Formula; Space group; Theory; Static relative permittivity
TiP₂O₇ (titanium(IV) pyrophosphate); P2₁; ML-r2SCAN+U and HSE06; 11.4